{"compound": "I4/mmm Rb2HgO2 (101) on top of Pm-3m TlCl (110)", "method": "ML-r²SCAN+rVV10 with HSE06 band edges", "valence band lineup (film measured from the substrate) [eV]": -0.12}
{"compound": "P42/nmc HfO2 (101) on top of Pmc21 AlGaN2 (010) [wurtzite (10-10)]", "method": "ML-r²SCAN+rVV10 with HSE06 band edges", "valence band lineup (film measured from the substrate) [eV]": -1.49}